Estimates, from a fitted model

Columns: ML-estimated lattice parameter a [Å]; ML-estimated Young modulus [GPa]
Re0.24Ru0.76 (P6_3/mmc) is 3.37, 516
Zr5.95Cr0.765V0.085Te2.2 (P-62m) is 8.1, 147
CeAgCd (P-62m) is 7.6, 53
LuO4B4 (P42/nmc) is 8.0, 184
Ni2Se (P-62m) is 5.79, 108
Nb5Ga3Se (P6_3/mcm) is 9.0, 215
Cu3As0.8Sb0.2S4 (I-42m) is 5.41, 80
TaTe1.32Se0.68 (P-3m1) is 3.61, 60
Mn0.493Fe2.4483Co0.0247O4 (Fd-3m) is 8.3, 158
Ba0.205V0.793Ti0.4O3.6 (Pm-3m) is 7.3, 85
Ce3TiN (Pm-3m) is 4.97, 92
Bi7Fe3Tb3 (P6_3/m) is 6.12, 70
CsMn12Be4Al4O28 (P-43m) is 7.7, 187
K2In3 (I-4m2) is 8.2, 27.3
Pr3AlWO9 (P6_3) is 8.0, 178
Zn3P6S8O6 (P-3) is 8.1, 30.4
SrCeAsO (P4/nmm) is 4.31, 94
Rb2TiSe3 (Fm-3m) is 8.9, 27.4
KB (Pm-3m) is 5.26, 23.8
Cs2NaSmF6 (Fm-3m) is 9.4, 46.8
CuCa0.98Mn0.02O2 (R-3m) is 3.96, 157
Sc3Ga12Ir4 (P6_3/mmc) is 7.1, 163
Ce4Re7Ge6 (Im-3m) is 8.6, 177
Ga2MnSi2 (P4/mbm) is 6.5, 176